# Machine-learning estimates for materials that may not exist

Formula & Theory & Remark & Result \\
\hline
amorphous Se57Sr24Mg19 oxynitride with 11% N & ML-r²SCAN & a learned potential made the glass & estimated E$_{g}$ (with band tails) 3.01 eV \\
amorphous Si47Ta39Sc14 oxynitride with 5% N & ML-r²SCAN & a learned potential made the glass & estimated E$_{g}$ (with band tails) 3.49 eV \\
a-SiMgO$_{x}$N$_{y}$ (Si:Mg = 73:27, O:N = 81:19) & ML-HSE06 & a learned potential made the glass & estimated E$_{g}$ (with band tails) 4.62 eV \\
a-Si$_{0.21}$As$_{0.31}$Te$_{0.15}$Se$_{0.08}$S$_{0.25}$ & ML-HSE06 & a learned potential made the glass & estimated E$_{g}$ excluding tail states 2.18 eV \\
amorphous Si44Ta42La14 oxide & ML-HSE06 & a learned potential made the glass & estimated E$_{g}$ (with band tails) 5.11 eV \\
amorphous As50Ga5Se28S17 & ML-HSE06 & a learned potential made the glass & estimated E$_{g}$ excluding tail states 2.04 eV \\
a-Si$_{0.12}$As$_{0.23}$Te$_{0.65}$ & ML-r2SCAN+D3 & a learned potential made the glass & estimated E$_{g}$ excluding tail states 1.08 eV \\
a-Si$_{0.48}$Al$_{0.42}$La$_{0.1}$O$_{1.74}$ & ML-HSE06 & a learned potential made the glass & estimated E$_{g}$ (with band tails) 5.60 eV \\
amorphous Ge56Mg44 oxynitride with 28% N & ML-HSE06 & a learned potential made the glass & estimated E$_{g}$ (with band tails) 3.62 eV \\
amorphous Sb53Mg47 oxynitride with 12% N & ML-HSE06 & a learned potential made the glass & estimated E$_{g}$ (with band tails) 3.28 eV \\
a-GeTiO$_{x}$N$_{y}$ (Ge:Ti = 92:8, O:N = 82:18) & ML-r²SCAN & a learned potential made the glass & estimated E$_{g}$ (with band tails) 2.64 eV \\
a-Al$_{0.69}$Ta$_{0.31}$O$_{1.81}$ & ML-r²SCAN & a learned potential made the glass & estimated E$_{g}$ (with band tails) 3.89 eV \\
a-SiLaHfYO$_{x}$N$_{y}$ (Si:La:Hf:Y = 54:31:8:7, O:N = 69:31) & ML-HSE06 & a learned potential made the glass & estimated E$_{g}$ (with band tails) 4.28 eV \\
a-Ge$_{0.09}$P$_{0.49}$Te$_{0.2}$S$_{0.22}$ & ML-HSE06 & a learned potential made the glass & estimated E$_{g}$ excluding tail states 1.74 eV \\
a-SiScAlO$_{x}$N$_{y}$ (Si:Sc:Al = 63:31:6, O:N = 83:17) & ML-HSE06 & a learned potential made the glass & estimated E$_{g}$ (with band tails) 4.57 eV \\
a-Si$_{0.69}$Ta$_{0.2}$Al$_{0.11}$O$_{2.045}$ & ML-HSE06 & a learned potential made the glass & estimated E$_{g}$ (with band tails) 5.07 eV \\
a-Ge$_{0.18}$Te$_{0.07}$Se$_{0.75}$ & ML-r2SCAN+D3 & a learned potential made the glass & estimated E$_{g}$ excluding tail states 1.62 eV \\
a-Al$_{0.03}$As$_{0.1}$S$_{0.87}$ & ML-r2SCAN+D3 & a learned potential made the glass & estimated E$_{g}$ excluding tail states 2.27 eV \\
a-Y$_{0.71}$Si$_{0.29}$O$_{1.645}$ & ML-r²SCAN & a learned potential made the glass & estimated E$_{g}$ (with band tails) 4.39 eV \\
amorphous Sr42Si42Mg16 oxide & ML-r²SCAN & a learned potential made the glass & estimated E$_{g}$ (with band tails) 4.20 eV \\
amorphous La61Si24Ti15 oxide & ML-r²SCAN & a learned potential made the glass & estimated E$_{g}$ (with band tails) 3.79 eV \\
a-SiAlScO$_{x}$N$_{y}$ (Si:Al:Sc = 71:22:7, O:N = 67:33) & ML-r²SCAN & a learned potential made the glass & estimated E$_{g}$ (with band tails) 3.20 eV \\
amorphous Si65Al27Sc8 oxynitride with 37% N & ML-HSE06 & a learned potential made the glass & estimated E$_{g}$ (with band tails) 4.22 eV \\
a-Mg$_{0.35}$Al$_{0.33}$Si$_{0.32}$O$_{1.485}$ & ML-HSE06 & a learned potential made the glass & estimated E$_{g}$ (with band tails) 5.27 eV \\
a-Ge$_{0.68}$Te$_{0.32}$ & ML-r2SCAN+D3 & a learned potential made the glass & estimated E$_{g}$ excluding tail states 1.07 eV \\
a-SiTiO$_{x}$N$_{y}$ (Si:Ti = 96:4, O:N = 74:26) & ML-HSE06 & a learned potential made the glass & estimated E$_{g}$ (with band tails) 3.52 eV \\
a-SiTaMgO$_{x}$N$_{y}$ (Si:Ta:Mg = 72:16:12, O:N = 88:12) & ML-HSE06 & a learned potential made the glass & estimated E$_{g}$ (with band tails) 4.11 eV \\
a-SiScO$_{x}$N$_{y}$ (Si:Sc = 88:12, O:N = 80:20) & ML-r²SCAN & a learned potential made the glass & estimated E$_{g}$ (with band tails) 3.46 eV \\
a-Ta$_{0.5}$Si$_{0.26}$La$_{0.24}$O$_{2.13}$ & ML-r²SCAN & a learned potential made the glass & estimated E$_{g}$ (with band tails) 3.93 eV \\
a-Si$_{0.07}$As$_{0.29}$Te$_{0.34}$Se$_{0.3}$ & ML-HSE06 & a learned potential made the glass & estimated E$_{g}$ excluding tail states 1.75 eV \\
a-Sr$_{0.48}$Al$_{0.27}$Ge$_{0.25}$O$_{1.385}$ & ML-HSE06 & a learned potential made the glass & estimated E$_{g}$ (with band tails) 4.74 eV \\
a-SiAlO$_{x}$N$_{y}$ (Si:Al = 85:15, O:N = 78:22) & ML-HSE06 & a learned potential made the glass & estimated E$_{g}$ (with band tails) 5.01 eV \\